Throughout this document, values are a machine-learned model's estimates of what the named functional would produce, not calculations or measurements. Some random noise has been added.

Q: What is the ML-predicted HSE06 complex binding energy (neutral defects, isolated defects minus complex) for As on Ge's site next to Cd on Ge's site in diamond-cubic Ge (Fd-3m)? A: about 1.72 eV.
Note on diamond cubic Si (Fd-3m) containing the Ti_i defect attached to a complex of one vacancy and three P on adjoining lattice sites: interstitial binding energy (relative to the existing neutral cluster and a distant neutral interstitial, positive if bound) with ML-predicted HSE06 is about 2.90 eV.
Within ML-predicted r2SCAN, the segregation energy (dopant energy at the best interface site minus that inside the semiconductor) for the amorphous Nb₀.₉Ti₀.₁O₂.₄₅/SiGe (100) heterointerface hosting the ruthenium interstitial (remark: an idealized interface; a learned potential made the glass) comes to 0.5 eV.
For WB (112) (α-MoB type) covered first with nitrogen at 0.88 monolayer coverage and then with Au (111) (remark: this method has passed no lab check, and failed one on pairs that react), we find the ML-predicted r2SCAN+rVV10 impurity-modified work of separation to be about 0.8 J/m2.
Our ML-predicted HSE06 estimate of the pairing energy (energy released on pairing) for neutral pair from neutral constituents for a defect pair of substitutional La and substitutional Nb (La_Ge–Nb_Ge) in diamond-cubic Ge is about 2.71 eV.
For a system consisting of the Ti (0001)/VSi-terminated V₃Si (001) (A15 type) boundary decorated with phosphorus at an areal density of 10.1 nm^-2 (remark: this method has passed no lab check, and failed one on pairs that react), the ML-predicted r2SCAN+rVV10 relaxed separation energy per unit area is 3.14 J/m2.
Based on ML-predicted r2SCAN, the segregation energy (minimum dopant energy over interface sites minus its energy within the semiconductor) for selenium on a host lattice site at the interface that Si (111) forms with ScNiSi (remark: an idealized interface) is estimated at about -2.85 eV.
According to ML-predicted r2SCAN+rVV10, the relaxed work of separation for an overlayer of Fe (110) on O-terminated PdCoO₂ (0001) (delafossite type) with carbon at a coverage of 1/2 ML at the buried interface (remark: this method has passed no lab check, and failed one on pairs that react) equals 2.8 J/m2.
When the copper interstitial at the interface that SiGe (110) forms with K (remark: an idealized interface) is treated with ML-predicted r2SCAN, the bulk-to-interface segregation energy is -1.70 eV.
Note on a vacant site bordered by two In and two B in substitutional positions in α-Ge: vacancy-dopant cluster binding energy (amount by which the neutral cluster lies below all its isolated neutral parts) with ML-predicted HSE06 is 2.33 eV.
Result for substitutional nitrogen on the Si site in the interfacial region of ZrVSi (relaxed from COD 9008332)/SiGe (100) (remark: an idealized interface), ML-predicted r2SCAN level, segregation energy per dopant atom: -3.0 eV.
The value we adopt for the ML-predicted HSE06 binding energy (positive if they attract) (between neutral defects) of B on In's site next to Ca on Ga's site in InGaZnO4 (P2/m, an ordered alloy) is about 0.54 eV.
Density functional theory with ML-predicted r2SCAN puts the relaxed separation energy per unit area for the In (101)/N-terminated Ta₂N (1̄21̄1) (ε-Fe2N type) stack with 7.8e14 sulfur atoms per square centimetre between the layers (remark: not checked against measurements) at about 0.0 J/m2.
ML-predicted HSE06 | an interstitial Cu atom neighboring an interstitial Zn atom in 2H-Se2W | association energy (neutral pair from neutral constituents, positive = bound) | 0.47 eV
Here the interstitial binding energy (relative to the existing neutral cluster and a distant neutral interstitial, positive if bound) for diamond cubic Si (#227) containing an extra platinum atom between lattice sites attached to a single Sb4V defect is given by ML-predicted HSE06 as about 1.4 eV.
For reference, the ML-predicted HSE06 binding energy (positive if they attract) (between neutral defects) for a vacancy of O next to interstitial Al in theta-Al2O3 (C2/m) is 2.52 eV.
In ML-predicted HSE06, the binding energy (positive if they attract) (between neutral defects) associated with a defect pair of vanadium on a lattice site and beryllium on a lattice site in diamond cubic Si (Fd$\bar{3}$m, cubic) is 1.7 eV.
Within the ML-predicted HSE06 approximation, the complex binding energy (neutral pair from neutral constituents, positive means attraction) for the (Re_Si–Zr_Ge) defect complex in zinc-blende SiGe (an ordered alloy) takes the value 2.34 eV.
